Rough figures, taken from calculations and perturbed at random.

For a film of cubic GeTe (100) on InGaO3 (11-20), we find the approximate r2SCAN+rVV10 with HSE06 band edges band offset CBM(film) − CBM(substrate) to be about 0.20 eV.
When C on the O site complexed with W on the Hf site (C_O–W_Hf) in monoclinic HfO2 (P21/c) (remark: the host may rearrange around C_O–W_Hf(+8); C_O–W_Hf(+8) may not be converged; the host may rearrange around C_O–W_Hf(+7); C_O–W_Hf(+7) may not be converged; C_O–W_Hf can rearrange into a lower defect) is treated with approximate DFT (r2SCAN), the (8+/7+) thermodynamic transition level above the valence band edge is about 0.76 eV.
The entry for Ag on Cd's site next to Na on Cd's site in zinc-blende CdTe (F-43m) records the approximate hybrid DFT (HSE06) binding energy (positive if bound) for Fermi level in the middle of the gap as about -0.21 eV.
In the approximate DFT (r2SCAN) description of Si migration by the vacancy mechanism in SnO2 (P42/mnm, rutile, on Sn's site, paired with a vacancy of Sn, charge -4), the highest transition state energy for dopant hopping is about 1.8 eV.
The entry for Ge substituting for Ga or In at the In0.25Ga0.75As/GaAs(001) interface (impurity sheet density 1.56×10¹⁴ cm⁻²) records the approximate hybrid DFT (HSE06) segregation energy E_seg from the GaAs interior as about -0.02 eV.
This section concerns C on the O site complexed with Mg on the Hf site (C_O–Mg_Hf) in polar orthorhombic HfO2 (Pca21), whose metastable (3−/4−) thermodynamic transition level below the conduction band edge in approximate hybrid DFT (HSE06) is 2.10 eV.
Based on approximate DFT (r2SCAN), the ΔE_seg (bulk Ge → interface) for zinc replacing germanium or silicon at the interface of Si0.5Ge0.5 grown on (001)-oriented germanium (impurity sheet density 1.55×10¹⁴ cm⁻²) (remark: the alloy is an ordered stand-in) is estimated at 0.03 eV.
In approximate hybrid DFT (HSE06), the metastable (+/0) thermodynamic transition level below the conduction band edge associated with F on O's site in α-quartz SiO2 (P3221) is about 2.12 eV.
In the approximate r2SCAN with HSE06 band edges description of a film of Ta2B on AlN (0001) (remark: this method failed its lab check), the E_F − E_v at the interface is 2.44 eV.
The approximate HSE06 + spin-orbit coupling result for the band offset VBM(first layer) − VBM(second layer) of a CdMgS (Cd content 31.25%)/ZnSSe (Se content 87.5%) heterostructure, strained to Zn0.25Mg0.75S (001) is -1.4 eV.
At the approximate r2SCAN (Ansatz, relaxing) level, the segregation energy normalised per defect for the Si-doped Ir Σ9(221) grain boundary (interstitial site 1) is -0.7 eV.
Q: What is the approximate DFT (r2SCAN) grain boundary segregation free energy for Sc solute in Ti at 450 K? A: about -0.1 eV.
Note that the approximate DFT (r2SCAN) highest transition state energy for dopant hopping for O-vacancy-assisted migration of O-site Cl in rutile SnO2 (singly positive) (remark: The lowest form has the vacancy as far from the guest as the definition allows, so they may repel, and be kept together only by the definition) is 2.32 eV.
As for Ir-vacancy-assisted migration of Ir-site Pt in Ir, the highest transition state energy for dopant hopping with approximate DFT (r2SCAN) comes out at 2.39 eV.
Result for amorphous Mg0.6P0.4O1.6 on Si (remark: a learned potential made the glass; this method failed its lab check), approximate r2SCAN with hybrid band edges level, hole barrier height: about 3.7 eV.
